Estimates, from a fitted model

Columns: ML-estimated band gap [eV]; ML-estimated formation enthalpy [eV atom⁻¹]
Te$_{2}$Cl | 1.27 -0.28
Mn$_{4}$As$_{2}$F$_{3}$ | 1.86 -1.6
gadolinium tin sulfide (Gd$_{2}$Sn$_{2}$S$_{7}$) | 1.56 -1.4
zinc cadmium oxide (Zn$_{0.92}$Cd$_{0.08}$O) | 3.00 -1.8
NaCoAs$_{2}$O$_{7}$ | 2.78 -1.6
chromium gallium copper telluride (Cr$_{0.2}$Ga$_{2.8}$CuTe$_{5}$) | 0.89 -0.39
lanthanum beryllium phosphide (LaBe$_{3}$P$_{3}$) | 0.45 -0.8
Sn$_{0.8}$Ge$_{0.2}$Se | 0.90 -0.41
As$_{6}$Se$_{7}$ | 1.85 -0.13
AlCd2AgSe4 | 1.86 -0.70
rubidium mercury gold chloride (RbHg$_{0.99}$Au$_{0.01}$Cl$_{3}$) | 3.15 -1.4
thulium yttrium vanadium sulfide (Tm$_{0.4}$Y$_{0.6}$VS$_{4}$) | 1.52 -1.4
EuMgGeSe4 (space group Ama2) | 2.15 -1.3
magnesium aluminum sulfide (MgAl$_{4}$S$_{7}$) | 4.03 -1.4
Tl$_{2}$Re$_{3}$Se$_{5.8}$S$_{0.2}$ | 0.79 -0.39
rubidium yttrium selenide (RbYSe$_{2}$) | 3.23 -2.0
Pd(BrO$_{3}$)$_{2}$ | 1.83 -0.12
Rb2Zn8SnB6O19 | 2.79 -2.2
Al$_{3}$Ti$_{2}$AsS$_{11}$ | 1.75 -1.1
Ba$_{3}$Ta$_{3}$Al$_{6}$ClO$_{19}$ | 5.10 -3.3
Ba$_{3}$Si$_{0.99}$Ge$_{0.01}$O | 0.59 -1.4
H$_{2}$Ca(SO$_{3}$)$_{2}$ | 6.51 -1.7
SeO | 3.07 -0.55
CsRb(AsSe$_{4}$)$_{2}$ | 1.89 -0.50
Li$_{0.93}$Na$_{0.07}$MgVO$_{4}$ | 3.44 -2.7
gallium copper oxide (Ga$_{1.99}$Cu$_{0.01}$O$_{3}$) | 4.85 -2.3
gadolinium gallium indium oxide (Gd$_{2}$GaInO$_{6}$) | 4.37 -3.0
Li$_{2}$MnSn$_{3}$S$_{7.3}$Se$_{0.7}$ | 1.54 -0.8
lanthanum scandium oxide (La$_{3}$ScO$_{6}$) | 5.43 -3.8
bismuth samarium telluride (Bi$_{1.9}$Sm$_{0.1}$Te$_{3}$) | 0.19 -0.23
Cu$_{2.1}$Zn$_{1.02}$Sn$_{0.77}$Si$_{0.19}$Ge$_{0.01}$Se$_{4}$ | 1.16 -0.48
Ag$_{0.001}$Cu$_{0.009}$Bi$_{2}$Te$_{2}$S | 0.29 -0.22